Surrogate-model predictions

Task: estimate the surrogate HSE06 result for In on Hf's site next to interstitial Mn in monoclinic HfO2.
Answer: pair binding energy (In_Hf(-1) + Mn_i(+1) → In_Hf–Mn_i(0)) 0.54 eV

Task: estimate the ML-predicted HSE06 result for migration of interstitial fluorine in SiC (F-43m) (3C, charge +1).
Answer: diffusion barrier 2.73 eV